Surrogate-model predictions

formula; system; functional; remark; +1/0 level below the conduction band minimum [eV]
diamond (C); O on C's site next to interstitial C; surrogate HSE06; shallow levels aren't counted; 3.97